This document contains no calculations or measurements, only machine-learned estimates of what each named method would give. Some random noise has been added.

The ML-predicted HSE06 data give the Eb (isolated defects minus complex) for neutral defects for F on Si's site next to Ta on Si's site in diamond cubic Si (Fd-3m) as 2.4 eV.
Method: ML-predicted HSE06; property: binding energy Eb for neutral pair from neutral constituents (isolated defects minus complex); structure: Sn substituting for Ge paired with interstitial Fe in zincblende Si0.5Ge0.5 (an ordered alloy); value: 0.14 eV.
In ML-predicted HSE06, the binding energy Eb (positive = bound) for neutral pair from neutral constituents associated with Li_i-Cl_Ge in diamond-cubic Ge is about 1.3 eV.
We report the ML-predicted HSE06 pairing energy (isolated defects minus complex) for neutral defects for the complex formed by a Fe interstitial defect and Sr on the Ge site in zinc-blende Si₀.₅Ge₀.₅ (an ordered alloy) as 2.3 eV.
For a monovacancy with one Ge substituted in its first shell in diamond cubic elemental silicon after capturing a single tungsten interstitial, the incremental binding energy (separate cluster and interstitial minus the combined complex, all neutral) at the ML-predicted HSE06 level of theory is 3.20 eV.
At the ML-predicted HSE06 level, the E_bind (neutral pair from neutral constituents, positive = bound) for the Nb_Ge-Ga_Ge complex in α-germanium is 0.3 eV.
For substitutional vanadium next to substitutional Fe in diamond-cubic Ge, the binding energy (neutral pair from neutral constituents, isolated defects minus complex) expected from ML-predicted HSE06 is 2.2 eV.
The ML-predicted HSE06 value of the interstitial trapping energy (energy before capture minus energy after, neutral charge states throughout) for interstitial scandium bound to a vacant site bordered by two C in substitutional positions in elemental silicon is 5.3 eV.
With exchange and correlation described by ML-predicted HSE06, the binding energy Eb for neutral pair from neutral constituents (positive means attraction) for a vanadium-on-Ge substitution next to a missing Ge atom in zincblende Si0.5Ge0.5 (ordered arrangement of the alloy atoms) is 2.3 eV.
Result for a vanadium-for-germanium substitution next to hydrogen in an interstitial position in zincblende Si₀.₅Ge₀.₅ (an ordered alloy), ML-predicted HSE06 level, E_b (> 0 is attractive) for neutral defects: 1.7 eV.
For Ga replacing Si adjacent to Li replacing Ge in zincblende Si₀.₅Ge₀.₅ (long-range-ordered alloy), ML-predicted HSE06 gives the E_bind for neutral defects (positive = bound) as 0.68 eV.
ML-predicted HSE06 puts the pairing energy (neutral pair from neutral constituents, isolated defects minus complex) for the (Co_Ge–Mn_Si) defect complex in zinc-blende Si0.5Ge0.5 (F-43m, no. 216, an ordered alloy) at 1.2 eV.
For reference, the ML-predicted HSE06 binding energy of the complex (isolated defects minus complex) for neutral defects for a Sc–O defect pair (ScSi–OSi) in diamond cubic Si (Fd-3m) is 3.28 eV.
System: the complex formed by Ag in an interstitial position and O in an interstitial position (Ag_i–O_i) in α-germanium; functional: ML-predicted HSE06; E_bind (neutral pair from neutral constituents, positive if bound): about 0.6 eV.
Based on ML-predicted HSE06, the binding energy (positive if they attract) (between neutral defects) for a vacancy of Si next to interstitial S in zinc-blende SiGe (F-43m, an ordered alloy) is estimated at 3.57 eV.
Note that the ML-predicted HSE06 binding energy (positive if they attract) (between neutral defects) for In on Si's site next to interstitial Zn in zinc-blende SiGe (F-43m, an ordered alloy) is about 1.4 eV.
